Machine-learning estimates, not calculations

1. monoclinic ZrO2 (P21/c), nearest-neighbor pair of Mo on the Zr site and Hf at a Zr site: ML-estimated HSE06 (remark: shallow levels aren't counted) +2/+1 level below the conduction band minimum 2.49 eV